At the ML-r2SCAN with HSE06 band edges level, Fe on Cu's site in BaCu2O2 [I41/amd] (in the growth that favours it most) (remark: further charges may be stable) shows a formation energy with Fermi level in mid gap of 2.24 eV.

According to ML-r2SCAN+rVV10, Hf3Al3C5(0001) deposited on Ta(110) (remark: this method failed a lab check) has a work of separation of 3.58 J/m².

According to ML-r2SCAN, quasi-harmonic to first order, Cs5Rb10Bi3O3 [R3, rhombohedral] has a mean linear thermal expansion at 300 K by r2SCAN of 31.2 10⁻⁶/K.

According to ML-r2SCAN, KBaLaIrO5 [Ima2, orthorhombic] has a shear modulus of 41.6 GPa.

At the ML-HSE06 with spin–orbit coupling level, the ZnSTe (Te fraction 0.3125)/GaAsSb (Sb fraction 0.25) heterojunction, coherently strained to (001)-oriented InP (remark: this method failed a lab check) shows a hole barrier from the first layer into the second of -0.71 eV.

At the ML-r2SCAN level, Sr7AgNi4 [R-3, rhombohedral] shows a plasma frequency of 1.84 eV.

According to ML-r2SCAN, RaCuSbOTe2 [P21/m, monoclinic] has a static dielectric constant of 52.6.

According to ML-r2SCAN+rVV10, Ir(111) on RuB2(110) (ruthenium diboride structure) (remark: this method failed a lab check) has a work of separation of 4.51 J/m².

According to ML-HSE06 on a learned potential's paths, O migration by the vacancy mechanism in Sr2LaAlO5 [Ima2] (charge: -2, path: the easiest) has a migration barrier of 0.54 eV.

According to ML-HSE06, C20H11ClN2O2(01-1) surface [P-1, triclinic] (from the bulk band edges) has an ionization potential of 5.84 eV.

According to ML-r2SCAN+rVV10, Ba(SLi)2·Li2S(010) surface [Pmc21, orthorhombic] (from the bulk band edges) has an ionization potential of 4.97 eV.

According to ML-r2SCAN+rVV10 with HSE06 band edges, the Pd(110)/ML ZrS2 contact (remark: this method failed a lab check) has an electron barrier of 0.61 eV.

According to ML-HSE06, samarium phosphate (SmPO4) [I41/amd, tetragonal] has an electronic permittivity of 2.99.

At the ML-r2SCAN level, Ho(HCO2)3 [R3m] shows a shear modulus of 42.3 GPa.

According to ML-r2SCAN+rVV10, RaV2O2F8 [P-1, triclinic] has a formation energy of -3.31 eV per atom.

At the ML-DD-RSH-CAM level, a Cu-on-Mg substitution in β-NaFeO2-type magnesium tin nitride (remark: further charges may be stable) shows a transition level above valence band (0/-1) of 2.47 eV.

According to ML-r2SCAN, K3CuP2S7(100) surface [P21/c, monoclinic] (from the bulk band edges) has an ionization potential of 4.60 eV.

According to ML-r2SCAN+rVV10, ScZr3Zn8 [P3m1, trigonal] has a formation energy of -0.36 eV per atom.

According to ML-r2SCAN, a pair of Mn_S and S_Mn antisite defects in AgMnS2 [Cm, monoclinic] (charge: 0) has an energy to exchange two nearby atoms of 3.30 eV.

At the ML-r2SCAN with HSE06's shift level, amorphous Cu79Bi15Ti6 oxide (remark: a learned potential made the glass; this method failed a lab check) shows an estimated Tauc gap of 3.24 eV.

At the ML-r2SCAN+rVV10 level, the Td-MoTe2/ML MoSi2N4 contact shows a unrelaxed work of separation of 0.27 J/m².

At the ML-r2SCAN level, ScRuIn5 [P4/mmm] shows a bulk modulus of 84 GPa.

According to ML-r2SCAN+U, OsFe(PO4)2 [R3, rhombohedral] has a shear modulus of 55 GPa.

At the ML-r2SCAN+rVV10 level, C20H34N4O8 [P-1, triclinic] shows a formation energy of -0.38 eV per atom.

According to ML-r2SCAN, CaHg2Cl6(110) surface [P42/mnm, tetragonal] has a surface energy of 0.14 J/m².

According to ML-r2SCAN, amorphous As73Sc18Ta9 oxynitride with 18% N (remark: a learned potential made the glass) has a formation energy of -1.99 eV/atom.

According to ML-r2SCAN, SrCoGe(130) surface [Pnma, orthorhombic] has a surface energy of 0.78 J/m².

At the ML-r2SCAN+rVV10 level, Y2HfO5(110) surface [Pnma, orthorhombic] shows a surface energy of 1.29 J/m².

According to ML-r2SCAN, Ca4Si3GeN8(010) surface [Cmce, orthorhombic] has an ionization potential of 3.01 eV.

According to ML-r2SCAN with HSE06 band edges, a Bi self-interstitial in La7BiO12 [P3m1, trigonal] (growth conditions giving the lowest defect formation energy) (remark: further charges may be stable) has a formation energy with Fermi level in mid gap of 3.39 eV.

According to ML-HSE06 with spin–orbit coupling, the Hg0.375Zn0.625S0.3125Te0.6875/AlAs heterojunction, coherently strained to (110)-oriented GaSb (remark: this method failed a lab check) has an electron barrier from the first layer into the second of 0.42 eV.

At the ML-r2SCAN with HSE06 band edges level, a N-on-S substitution in zinc disulfide (ZnS2) [Pnnm, orthorhombic] (remark: further charges may be stable) shows a transition level above valence band (0/-1) of 0.30 eV.